Estimated by a model fitted to DFT

Calculations on CaAg (001) on an Ag2F (10-10) substrate with ML-r2SCAN+rVV10 yield a work of separation per unit area of 3.08 J m⁻². Calculations on Cu3Au (100) on a LaRhO3 (100) substrate with ML-r2SCAN+rVV10 (remark: this method failed a lab check: work of separation) yield a work of separation per unit area of 2.5 J m⁻². Calculations on Al (100) on a SrTl (110) substrate with ML-r2SCAN+rVV10 yield a work of separation per unit area of 1.53 J m⁻². With ML-r2SCAN+rVV10, we obtain for Ag3Sn (001) on a GeSb2Te4 (0001) substrate (remark: this method failed a lab check: work of separation) a work of separation per unit area of 0.5 J m⁻².